Rough figures, taken from calculations and perturbed at random

[approximate HSE06] 3C-SiC (space group F-43m), complex of P replacing a Si atom and P in place of one Si atom: charge-neutral pair binding energy = -0.77 eV
[approximate HSE06] polar orthorhombic HfO2, C_O-H_i complex: binding energy of the complex formed via C_O(+2) + H_i(+1) → C_O–H_i(+3) = 0.9 eV
[approximate HSE06] alpha-Al2O3 (space group R-3c), Ga on Al's site next to Hf on Al's site (remark: some electrons of Ga_Al–Hf_Al(-3) may be the host's own; some electrons of Ga_Al(-2) may be the host's own): binding energy (positive if they attract) (Ga_Al(-2) + Hf_Al(-1) → Ga_Al–Hf_Al(-3)) = 0.91 eV
[approximate HSE06] wurtzite GaN, Sc on Ga's site next to interstitial H: binding energy for Sc_Ga(0) + H_i(-1) → Sc_Ga–H_i(-1) = 1.03 eV